Machine-learning estimates, not calculations

Task: estimate the ML-estimated r2SCAN+rVV10 result for the cubic YIr₂ (100)/rhombohedral perovskite LaCuO₃ (112̄0) interface.
Answer: work of separation per unit area 3.75 J/m2

Q: What does ML-estimated r2SCAN+rVV10 give for Fm-3m NdSe(100) on Fm-3m PbSe(110) (remark: this method failed a lab check: work of separation)?
A: The work of separation per unit area is 0.95 J/m2.

Q: What does ML-estimated r2SCAN+rVV10 give for the orthorhombic BiTi₈O₇ (010)/hexagonal Sc₂O₂S (0001) interface (remark: this method failed a lab check: work of separation)?
A: The work of separation per unit area is 1.17 J/m2.

Q: What does ML-estimated r2SCAN+rVV10 give for Pm-3m FeNi3(111) on P6/mmm LaCu2(0001)?
A: The work of separation per unit area is 3.46 J/m2.